Machine-learning estimates, not calculations

Calculations on hexagonal WN(10-12)/cubic LaSb(100) with ML-r2SCAN+rVV10 yield a work of interfacial separation of 2.32 J m-2.
Calculations on hexagonal Ta2GaC(0001)/cubic BP(111)B with ML-r2SCAN+rVV10 (remark: this method failed a lab check: work of separation) yield a work of interfacial separation of 3.83 J m-2.